Estimates, from a fitted model

For each compound: ML-estimated elastic constant C11 [gigapascals]; ML-estimated compression modulus [gigapascals]
K₃LiW₂O₈, 53 29.0
hexagonal Co₂Mo (P6₃/mmc, No. 194), 372 248
HfPt₃O₈, 345 257
Nb₀.₀₅Ti₀.₉₅Ge₁.₉₇, 238 125
Ti0.78Ta0.22 (P6/mmm), 170 117
CsRbCl₂, 36.9 17.1
Li2.26Mg3.74, 49.1 27.9
YB₂NNi₂, 318 197